1. α-Co2Si(001) on a monoclinic bismuth scandate (010) substrate: ML-r²SCAN+rVV10 with HSE06 band edges (remark: this method failed a lab check) barrier height Φ_Bn 0.95 eV
2. Rb2YCu3F11 in Cm, #8: ML-r²SCAN+U predicted electronic band gap 2.86 eV
3. (100) SrLa5MnCu4O14 surface in Cmc2_1, #36, from the bulk band edges: ML-r²SCAN+U ionization potential (IP) 3.77 eV
4. amorphous SiO2/HfO2 with an oxide layer of 50% Be and 50% Mo: ML-r2SCAN meta-GGA (remark: a learned potential made the glass; this method failed a lab check; the HfO2 is largely crystalline) V_t shift -0.020 V
5. (101) CaPr2PdO5 surface in P4/mbm, #127: an ML model of the study of adsorption in HSE06 (starting from r²SCAN+rVV10's structures) O adsorption energy (HSE06) 1.36 eV
6. Pbcn FeAl3Si2(001) on R-3 ZnSnF6(01-12): ML-r²SCAN+rVV10 with HSE06 band edges (remark: this method failed a lab check) barrier height Φ_Bn 0.32 eV
7. R-3m MgAl2Se4(0001) on Cmcm TiSi2(010): ML-r²SCAN+rVV10 (remark: this method failed a lab check) work of separation (WoS) 0.73 J/m^2
8. (11-20) PbSiC2 surface in P3m1, #156: ML-r²SCAN+rVV10 ionization potential (IP) 4.85 eV
9. LaIrMg4Co in P4/mmm, #123: ML-r2SCAN meta-GGA bulk modulus 62 GPa
10. Bi2Si3O9 in P6_3/m, #176, point defect P_{Si}: ML-DD-RSH-CAM (remark: further charges may be stable) charge-state transition level (1+/0) referenced to the VBM 5.42 eV
11. LaNbO4 in P2/c, #13, V_{La} migration, ion charge: 3, path: the easiest: ML-HSE06 on a learned potential's paths migration energy barrier 2.32 eV
12. Sn0.45La0.36Zn0.19O1.63 glass: ML-r²SCAN+rVV10 (remark: a learned potential made the glass) ΔE_f -2.44 eV atom⁻¹